Formula & Symmetry & Method & Result \\
\hline
Mn$_4$Co$_2$GeIr & P$\bar{4}$m2 & ML-r²SCAN & ω$_p$,max 3.41 eV \\
SrBiNbO5 & Pbca & ML-r2SCAN shifted to the HSE06 gap & refractive index n (λ = 589 nm) 2.17 \\
Mn$_3$RuO$_8$ & Cmc2$_1$ & ML-r2SCAN+U shifted to the HSE06 gap & α at 589 nm (direct transitions only) 6.1 per μm \\
KSiIO$_6$ & P312 & ML-r²SCAN & average phonon frequency 442 1/cm \\